Machine-learning estimates, not calculations

We ran ML-HSE06 on the F_Si-S_Si pair in 4H-SiC (P63mc) (remark: shallow levels aren't counted) and found that its thermodynamic 0/-1 level above the valence band is 2.34 eV.